Estimates, from a fitted model

Columns: ML-estimated melting temperature T_m [kelvin]; ML-estimated formation enthalpy [eV per atom]; ML-estimated Young's modulus [GPa]
ZnEu<sub>3</sub>Ge<sub>2</sub>S<sub>8</sub>, 1399 -1.44 60
K<sub>3</sub>TeCl<sub>6</sub>, 716 -1.59 17
Rb2MoCl6, 808 -1.69 19
CeB, 1773 -0.49 120
CdSnSb<sub>2</sub>, 679 -0.05 48
CeMg<sub>2</sub>, 1048 -0.12 48
Cs<sub>3</sub>BiBr<sub>6</sub>, 865 -1.55 15
Ir2CoSb, 1602 -0.12 200